MnPoCl (#12) was studied in ML-r2SCAN+rVV10, where its distance to the next conduction band equals 0.88 eV.